Estimates from a network trained on simulations for real and hypothetical materials (not simulated directly).

Task: estimate the ML-r2SCAN+rVV10 result for hexagonal PV3Se8 in P-6m2.
Answer: min. plasma freq. 0.30 eV

Q: What does ML-r2SCAN with HSE06 band edges give for Cu on the Zn site in hexagonal ZnO in P6_3mc (defect formation energy minimized over growth conditions) (remark: further charges may be stable)?
A: The E_form at the VBM (q = -1) is 3.41 eV.

Task: estimate the ML-r2SCAN+rVV10 shifted to the HSE06 gap result for Rb2Mg7Te8 in P-4m2.
Answer: maximum theoretical PV efficiency for a 0.5-micrometer-thick absorber (direct absorption only) 3.6 %

Task: estimate the ML-r2SCAN meta-GGA result for rhombohedral BaCdHf7O16 in R3 (at a temperature of 300 K).
Answer: lattice thermal conductivity (k_L) 3.43 W m⁻¹ K⁻¹

Task: estimate the ML-r2SCAN+U result for triclinic TaV2O6 in P-1.
Answer: maximum local magnetic moment 1.45 Bohr magnetons

Q: What does ML-r2SCAN+SOC give for tetragonal NaInCrMoO8 in I-4?
A: The spin splitting Δ_CB is 0.1 meV.

Task: estimate the ML-r2SCAN meta-GGA result for tetragonal ordered ZnTe0.5Se0.5 in P-4m2.
Answer: maximum piezoelectric coupling k² for the thickness mode 0.00 %

Q: What does ML-r2SCAN meta-GGA give for tetragonal WSn15Ge32Si16 in P-4?
A: The volume is 24.8 Å³/atom.